Read every value below as a machine-learned estimate of what the stated method would give, not as a calculation or measurement. Some random noise has been added.

With exchange and correlation described by ML-estimated HSE06, the interstitial binding energy (relative to the existing neutral cluster and a distant neutral interstitial, positive if bound) for interstitial Hf trapped by a vacancy decorated with two As on adjacent substitutional sites in silicon is 3.0 eV.
According to ML-estimated r2SCAN, the interfacial work of separation (both surfaces relaxed, impurity retained by the one that binds it more strongly) for TiN(001) on ThO2(111) (fluorite structure) with 1/4 ML of S trapped beneath the film (remark: not checked against measurements) equals 0.3 J/m².
The segregation energy per atom (most stable interface position minus a position inside the semiconductor) obtained with ML-estimated r2SCAN for the Cl_i defect in the interfacial region of amorphous La0.9Ga0.1O1.5/SiGe(001) (remark: an idealized interface; a learned potential made the glass) is -3.6 eV.
The ML-estimated r2SCAN functional places the film-substrate work of separation (including relaxation, with the impurity remaining on the surface where it is more stable) for In(101) bonded to tetragonal zirconia-type HfO2(101) with 1.2e15 atoms/cm² of Ti in between (remark: not checked against measurements) at about 2.44 J/m2.
When the vacancy-centred Sb2GaV cluster in Ge (remark: all defects neutral) is treated with ML-estimated HSE06, the total binding energy is 3.5 eV.
Next is the Zr interstitial at the interface that Si(001) forms with amorphous Hf0.6Mg0.4O1.6 (remark: an idealized interface; a learned potential made the glass), where ML-estimated r2SCAN puts the interfacial segregation energy at -1.76 eV.
The short answer is that the ML-estimated HSE06 binding energy (energy released when two neutral defects form a neutral pair) for an extra Li atom between lattice sites with Se on the P sublattice as its nearest neighbour in InP (F-43m) is 0.16 eV.
